Crystal  Space group  System  Method  Remark  Result
RbHB2P2O9  P21/c  (100) surface  ML-r²SCAN+rVV10  -  ionization energy 7.43 eV
Mg2CdTe3  Cc  -  ML-r²SCAN and r²SCAN+rVV10  -  static relative permittivity 8.2
K6ZnGa4Ge17Si12  F-43m  -  ML-r²SCAN  -  G-modulus 48.3 GPa
CaSi6Ge5B6  P-42m, tetragonal  -  ML-r²SCAN  -  αV/3 at 300 K 5.4 ppm/K
V12RhGe3  Pmmm, orthorhombic  (011) facet  an ML model of the study of adsorption in HSE06 (starting from r²SCAN's structures)  -  E_ads(N) from HSE06 -2.74 eV
VFeRhGa  F-43m, cubic  -  ML-r²SCAN, quasi-harmonic to first order  -  mean linear thermal expansion coefficient at 300 K from r2SCAN 10.1 ppm/K
Pb3HgSe2  I4/mmm  -  ML-r²SCAN+rVV10  -  G-modulus 18.8 GPa
Fe5Ru4  I4/mmm, tetragonal  neutral Ru vacancy (V_Ru), Ru-rich  ML-r²SCAN  -  defect formation enthalpy ΔHf 1.59 eV
CoSi2 in contact with 3C-SiC (110)  -  -  ML-r²SCAN  -  interfacial energy γ 2.34 J m⁻²
In7AlP8  F-43m, cubic  interstitial H atom (H_i), in the growth that favours it most  ML-r²SCAN+rVV10 with HSE06 band edges  further charges may be stable  defect formation energy with EF halfway between the VBM and CBM 1.72 eV
tetragonal CoPt (100) on c-BN (100), lattice match 2  -  -  ML-r²SCAN+rVV10  this method failed a lab check  work of separation (WoS) 3.45 J m⁻²
Ge4Hg3Al  I4/mmm  (001) surface  ML-r²SCAN  -  work function Φ 4.32 eV